The following values are all machine-learning estimates of the named functional's results, rather than calculations or measurements. Some random noise has been added.

The stepwise interstitial binding energy obtained with ML-predicted HSE06 for a dopant-vacancy complex of composition Al2V in germanium (Ge) after capturing the O interstitial (remark: all defects neutral) is 3.04 eV.
For reference, the ML-predicted r2SCAN work of separation (relaxed, with the impurity staying on whichever surface gives the lower energy) for Pd (001) bonded to wolframite-structured InTaO4 (-111) with Cl impurities at 7.0e14 cm⁻² in between (remark: not checked against measurements) is 0.1 J/m².
Note that the ML-predicted r2SCAN work of separation (relaxed separated slabs minus the joined interface, per unit area, with the impurity on its preferred side) for rock salt-structured CaO (110) coated with W (110), with a sheet density of 1.2e15 S atoms per cm² at the boundary (remark: not checked against measurements) is about 0.60 J/m².
For Ag (111)/ζ-Fe2N-structured W2C (101) with 2.4e14 O atoms per square centimetre between film and substrate (remark: this method has passed no lab check, and failed one on pairs that react), the relaxed work of separation (impurity left on the energetically preferred surface) expected from ML-predicted r²SCAN+rVV10 is 1.58 J/m².
The ML-predicted r2SCAN functional places the relaxed interfacial work of separation for the Ni (111)/bismite-structured Bi2O3 (-101) interface after the addition of a sheet density of 8.3e14 N atoms per cm² (remark: not checked against measurements) at about 0.55 J/m².
Checked the ML-predicted r2SCAN segregation energy (best interface site versus semiconductor bulk, negative values favour pile-up) for a substitutional P atom where Y2Au meets Si (001) (remark: an idealized interface) and got about -1.2 eV.
We consider the Cr interstitial at the junction of NbNi3 and Si (001) (remark: an idealized interface), for which the ML-predicted r2SCAN bulk-to-interface transfer energy (dopant energy at the best interface site minus that in the semiconductor) is -1.6 eV.
For the Ba-Al pair (Ba(Ge)–Al(i)) in zinc-blende Si0.5Ge0.5 (F-43m, long-range-ordered alloy), ML-predicted HSE06 gives the Eb (positive = bound) for neutral defects as 2.81 eV.
ML-predicted r2SCAN predicts the work of separation for an interface holding 14.8 atoms of C per square nanometre between Cd (0001) and V-terminated aluminium diboride-structured VB2 (0001) (remark: not checked against measurements) to be 0.2 J/m².
